ML estimates for real and hypothetical materials (not first-principles results)

With ML-r2SCAN meta-GGA, we obtain for Au3Ti on amorphous HfO2 with 7 O/nm² between them (remark: a learned potential made the glass; this method failed a lab check) an effective work function of 4.9 eV.
With ML-r2SCAN meta-GGA, we obtain for the Sb–Sr antisite pair in orthorhombic SnSr4SbO (Cmcm, no. 63) (charge: 0) an energy to exchange two nearby atoms of 4.9 eV.
With ML-r²SCAN+rVV10, we obtain for amorphous SiO2–B2O3 (72.6 mol% SiO2, 27.4 mol% B2O3) (remark: a learned potential made the glass) a formation energy of -2.8 eV/atom.
Calculations on orthorhombic RbGaSe2O6 (Pnma, no. 62) with ML-HSE06 hybrid DFT yield an estimated band gap of 5.4 eV.
Calculations on the (118) surface of V2Mn3H (I-4m2) with ML-DFT (PBEsol) yield a surface energy of 3.0 J/m².
With ML-GW (G0W0 from HSE06), we obtain for cubic In4C4SbH12ClF12 (F-43m, no. 216) an estimated band gap of 4.3 eV.
With ML-r2SCAN meta-GGA, we obtain for hexagonal Cu2CsF4 (P63/mmc, no. 194) a bulk modulus of 49 GPa.
Calculations on monoclinic Nb4Ba2N3Cl5F (Pc, no. 7) with ML-r²SCAN+D4 yield an estimated band gap of 0.0 eV.
Calculations on orthorhombic Be2PdRu (Pmma, no. 51) with ML-r2SCAN meta-GGA yield a bulk modulus of 208 GPa.
Calculations on monoclinic CaSnP2O8 (C2/m, no. 12) with ML-r2SCAN meta-GGA yield a formation energy of -2.6 eV per atom.
Calculations on orthorhombic Co3Mg2Dy (Pbcm, no. 57) with ML-r2SCAN meta-GGA yield a resistivity at 300 K of 44 μΩ cm.
With ML-r²SCAN+rVV10, we obtain for amorphous SnO2-HfO2 (molar ratio 78:22) (remark: a learned potential made the glass) a formation energy of -2.2 eV/atom.
With ML-r2SCAN meta-GGA, we obtain for orthorhombic CdLi2H4 (Pnma, no. 62) a mean electron effective mass of 0.6 electron masses.
With ML-r2SCAN meta-GGA, we obtain for cubic Co2W4B (Fd-3m, no. 227) a formation energy of 0.0 eV per atom.
Calculations on Pd(111) on BaWO4(101) (scheelite structure) with ML-r²SCAN+rVV10 with HSE06 band edges yield an electron barrier of 3.2 eV.
Calculations on Cd2ZnTe2Se (Cmc21) with ML-r2SCAN meta-GGA yield an estimated band gap of 1.3 eV.